Wherever a method is named below, the value is a machine-learned estimate of what it would give, not a calculation or measurement. Some random noise has been added.

Within the ML-estimated HSE approximation, the Eb for neutral pair from neutral constituents (energy released on pairing) for a vacancy of O next to interstitial vanadium in wurtzite BeO (P63mc) takes the value 2.14 eV.
The ML-estimated HSE data give the binding energy of the complex (positive means attraction) for neutral defects for B on Ge's site next to Fe on Ge's site in zinc-blende SiGe (F-43m, an ordered alloy) as 0.0 eV.
The table lists the ML-estimated r²SCAN interfacial dopant segregation energy for the Ga_Si substitutional defect at an interface site in the Re/Si (100) stack (remark: an idealized interface) as about -1.5 eV.
Checked the ML-estimated HSE complex binding energy (neutral defects, isolated defects minus complex) for N on O's site next to interstitial Cu in tetragonal SrTiO3 (I4/mcm) and got 2.7 eV.
